* Na2Gd2Y2O3NI5 in C2/m: ML-HSEsol magnetisation 0.000 T
* KTb2Ag3Te5 in Cmcm: ML-r2SCAN+rVV10 minimum lattice thermal conductivity 0.376 W/(m K)